Surrogate-model predictions

- fluorite-type CaF2, O diffusing interstitially, q = +2: estimated DFT-HSE06 migration barrier 1.06 eV
- ZnSe (F-43m), Ta migration by the interstitial mechanism, zinc-blende, charge +1: estimated DFT-HSE06 migration barrier 1.2 eV
- polar orthorhombic HfO2, diffusion of the I_O-V_O complex, q = -1: surrogate DFT-HSE06 migration barrier 3.46 eV
- SiGe (F-43m), Cr migration by the interstitial mechanism, ordered zinc-blende, charge 0: surrogate DFT-r2SCAN migration barrier 0.77 eV